Machine-learning estimates, not calculations

{"formula": "cubic LaMg(110)/cubic Li(100)", "xc": "estimated r2SCAN+rVV10", "W_sep [J/m2]": 1.13}
{"formula": "Fd-3m LiZn(111) on I4/mcm CuAl2(101)", "xc": "estimated r2SCAN+rVV10", "W_sep [J/m2]": 1.84}